ML-HSE06 + spin-orbit coupling predicts that the CdSe/Zn0.4375Cd0.5625S0.5Te0.5 heterojunction grown on InAs(110) (remark: this method failed a lab check) has a conduction-band edge of Zn0.4375Cd0.5625S0.5Te0.5 above that of CdSe of 0.4 eV.